1. Cr(110) on GeO2(0001) (quartz structure): ML-r²SCAN+rVV10 (remark: this method failed a lab check) work of separation 1.75 J/m²
2. Zr(0001)/WSi2(101) interface: ML-r²SCAN+rVV10 (remark: this method failed a lab check) work of separation 4.24 J/m²
3. Ni(001)/MgB2(10−11) interface: ML-r²SCAN+rVV10 (remark: this method failed a lab check) work of separation 3.80 J/m²
4. Re(0001)/Mg-terminated KMgF3(001) interface: ML-r²SCAN+rVV10 (remark: this method failed a lab check) work of separation 0.55 J/m²
5. K(110)/Sr-terminated SrHfO3(010) interface: ML-r²SCAN+rVV10 (remark: this method failed a lab check) work of separation 0.41 J/m²
6. Ir(111)/MoSi2(110) interface: ML-r²SCAN+rVV10 (remark: this method failed a lab check) work of separation 5.07 J/m²
7. Pt(111)/HfC(110) interface: ML-r²SCAN+rVV10 (remark: this method failed a lab check) work of separation 4.97 J/m²
8. CoAl(110) on NiSi2(111) (fluorite structure): ML-r²SCAN+rVV10 (remark: this method failed a lab check) work of separation 3.00 J/m²
9. V(110)/WSi2(001) interface: ML-r²SCAN+rVV10 (remark: this method failed a lab check) work of separation 4.86 J/m²
10. Re(0001) on WSi2(001) (molybdenum disilicide structure): ML-r²SCAN+rVV10 (remark: this method failed a lab check) work of separation 4.69 J/m²
11. W(110)/GaN(10−10) interface: ML-r²SCAN+rVV10 (remark: this method failed a lab check) work of separation 3.00 J/m²
12. Ti(0001)/Ta2O5(110) interface: ML-r²SCAN+rVV10 (remark: this method failed a lab check) work of separation 3.03 J/m²
13. Pt3Sn(111) on ZrO2-ended BaZrO3(001) (cubic perovskite structure): ML-r²SCAN+rVV10 (remark: this method failed a lab check) work of separation 1.17 J/m²
14. Zn(0001)/MgF2(110) interface: ML-r²SCAN+rVV10 (remark: this method failed a lab check) work of separation 0.38 J/m²
15. Fe(110)/ZrSi(210) interface: ML-r²SCAN+rVV10 (remark: this method failed a lab check) work of separation 3.61 J/m²
16. Co(0001) on RhSi(110) (FeSi structure): ML-r²SCAN+rVV10 (remark: this method failed a lab check) work of separation 3.55 J/m²
17. La(001)/Al-terminated Ti2AlC(0001) interface: ML-r²SCAN+rVV10 (remark: this method failed a lab check) work of separation 2.17 J/m²
18. Sr(111) on B-ended VB2(0001) (aluminium diboride structure): ML-r²SCAN+rVV10 (remark: this method failed a lab check) work of separation 2.96 J/m²
19. Tl(0001) on YF3(001) (β-YF3 structure): ML-r²SCAN+rVV10 (remark: this method failed a lab check) work of separation 0.41 J/m²
20. Cr(110)/SnO2(100) interface: ML-r²SCAN+rVV10 (remark: this method failed a lab check) work of separation 3.60 J/m²
21. CuAu(101) on TiO2-ended SrTiO3(001) (cubic perovskite structure): ML-r²SCAN+rVV10 (remark: this method failed a lab check) work of separation 1.01 J/m²
22. Pt(111) on NaTaO3(001) (orthorhombic perovskite structure): ML-r²SCAN+rVV10 (remark: this method failed a lab check) work of separation 0.97 J/m²
23. Rh(001)/RhSi(001) interface: ML-r²SCAN+rVV10 (remark: this method failed a lab check) work of separation 4.59 J/m²
24. TiN(001)/MgB2(10−11) interface: ML-r²SCAN+rVV10 (remark: this method failed a lab check) work of separation 1.66 J/m²
25. Ir(111)/HfC(001) interface: ML-r²SCAN+rVV10 (remark: this method failed a lab check) work of separation 3.53 J/m²
26. Ag(111)/Ti-terminated CaTiO3(010) interface: ML-r²SCAN+rVV10 (remark: this method failed a lab check) work of separation 0.83 J/m²
27. TiN(001) on BN(0001) (layered boron nitride structure): ML-r²SCAN+rVV10 (remark: this method failed a lab check) work of separation 0.42 J/m²
28. Cu(001)/MoSi2(110) interface: ML-r²SCAN+rVV10 (remark: this method failed a lab check) work of separation 3.31 J/m²
29. In(101) on NbSi2(11−21) (C40 structure): ML-r²SCAN+rVV10 (remark: this method failed a lab check) work of separation 1.75 J/m²
30. Re(0001) on LiAlO2(100) (γ-LiAlO2 structure): ML-r²SCAN+rVV10 (remark: this method failed a lab check) work of separation 0.69 J/m²
31. Pt(001)/rock salt-type TaN(110) interface: ML-r²SCAN+rVV10 (remark: this method failed a lab check) work of separation 4.87 J/m²